NdY₃S₆ (space group P2₁/m), at T = 300 K; ML-DFT-r2SCAN; lattice thermal conductivity without isotope scattering 4 W/m·K
RaSr3Sn2 (space group Pmc21), temperature: 300; ML-DFT-r2SCAN; isotope-pure κph at T = 300 K, averaged over directions (BTE, r2SCAN) 0.7 W/m·K
NbV₂O₆ (space group C2/m), at T = 300 K; ML-r2SCAN+U; lattice thermal conductivity without isotope scattering 9 W/m·K
Ba6S5Se (space group C2/m), at 300 K; ML-r2SCAN+rVV10; lattice thermal conductivity without isotope scattering 5 W/m·K
SrWO4 (space group I41/a), at 300 K; ML-DFT-r2SCAN; lattice thermal conductivity without isotope scattering 3 W/m·K
RbPrCdS₃ (space group Cmcm), at T = 300 K; ML-DFT-r2SCAN; lattice thermal conductivity without isotope scattering 1.2 W/m·K
ordered Na₀.₅Li₀.₅LaO₂ (space group Pnma); ML-DFT-r2SCAN; isotope-pure κph at T = 300 K, averaged over directions (BTE, r2SCAN) 2.4 W/m·K
Sr6Ti2Te2PbO17 (space group P-31c), at 300 K; ML-DFT-r2SCAN; lattice thermal conductivity without isotope scattering 1.3 W/m·K
CuZn₂CaO₄ (space group R3̄m), temperature: 300; ML-DFT-r2SCAN; isotope-pure κph at T = 300 K, averaged over directions (BTE, r2SCAN) 12 W/m·K
GaIn₂P₃ (space group Cc); ML-DFT-r2SCAN; isotope-pure κph at T = 300 K, averaged over directions (BTE, r2SCAN) 40 W/m·K
NiAuGaAlTe4 (space group I-4), temperature: 300; ML-DFT-r2SCAN; isotope-pure κph at T = 300 K, averaged over directions (BTE, r2SCAN) 1.1 W/m·K
InOF (space group Pmmn), at 300 K; ML-r2SCAN+rVV10; lattice thermal conductivity without isotope scattering 10 W/m·K
GdSc₃O₆ (space group Pbca), at T = 300 K; ML-DFT-r2SCAN; lattice thermal conductivity without isotope scattering 4 W/m·K
Ca₄ZnSi₂N₆ (space group P1), at T = 300 K; ML-DFT-r2SCAN; lattice thermal conductivity without isotope scattering 2.8 W/m·K
Ra₄RhSbO₈ (space group P2₁/c), at T = 300 K; ML-DFT-r2SCAN; lattice thermal conductivity without isotope scattering 1.8 W/m·K
Ag₆Cd₃Sb₄Te₉S₃ (space group R3), temperature: 300; ML-DFT-r2SCAN; isotope-pure κph at T = 300 K, averaged over directions (BTE, r2SCAN) 0.4 W/m·K
WF4 (space group I4/mmm), at 300 K; ML-r2SCAN+rVV10; lattice thermal conductivity without isotope scattering 7 W/m·K
C₄H₁₂Si (space group Pnma); ML-DFT-r2SCAN; isotope-pure κph at T = 300 K, averaged over directions (BTE, r2SCAN) 1.6 W/m·K
K₃Na₄SrAlSb₄ (space group C2), temperature: 300; ML-r2SCAN+rVV10; isotope-pure κph at T = 300 K, averaged over directions (BTE, r2SCAN) 0.7 W/m·K
K₂Se (space group Fm3̄m), at T = 300 K; ML-r2SCAN+rVV10; lattice thermal conductivity without isotope scattering 4 W/m·K
Ba₆Ca₃Mn₈O₂₁ (space group P6̄m2), at T = 300 K; ML-r2SCAN+U; lattice thermal conductivity without isotope scattering 3.1 W/m·K
La2InN3 (space group C2/c); ML-DFT-r2SCAN; isotope-pure κph at T = 300 K, averaged over directions (BTE, r2SCAN) 2.1 W/m·K
Cs₂SrCaSi₂Pb (space group Pnma); ML-DFT-r2SCAN; isotope-pure κph at T = 300 K, averaged over directions (BTE, r2SCAN) 0.5 W/m·K
Hf₂Pt₂GaBi (space group I4̄2d), at T = 300 K; ML-DFT-r2SCAN; lattice thermal conductivity without isotope scattering 9 W/m·K
ordered MgGe₀.₅Si₀.₅P₂ (space group C2); ML-DFT-r2SCAN; isotope-pure κph at T = 300 K, averaged over directions (BTE, r2SCAN) 19 W/m·K
Ga₂TeSeO (space group Cc), at T = 300 K; ML-r2SCAN+rVV10; lattice thermal conductivity without isotope scattering 4 W/m·K
SrFe2N8 (space group C2/c), temperature: 300; ML-DFT-r2SCAN; isotope-pure κph at T = 300 K, averaged over directions (BTE, r2SCAN) 2.2 W/m·K
AlSbO₄ (space group Pbcn); ML-DFT-r2SCAN; isotope-pure κph at T = 300 K, averaged over directions (BTE, r2SCAN) 24 W/m·K
ordered Gd₂W₁.₇₅Mo₁.₂₅O₁₂ (space group P1), temperature: 300; ML-DFT-r2SCAN; isotope-pure κph at T = 300 K, averaged over directions (BTE, r2SCAN) 1.0 W/m·K
ordered CaS₀.₅Se₀.₅ (space group Pmmn), at T = 300 K; ML-DFT-r2SCAN; lattice thermal conductivity without isotope scattering 10 W/m·K
Ba2ScTaO6 (space group Fm-3m), at 300 K; ML-DFT-r2SCAN; lattice thermal conductivity without isotope scattering 8 W/m·K
BaSnTeSe (space group P4/nmm), temperature: 300; ML-DFT-r2SCAN; isotope-pure κph at T = 300 K, averaged over directions (BTE, r2SCAN) 1.0 W/m·K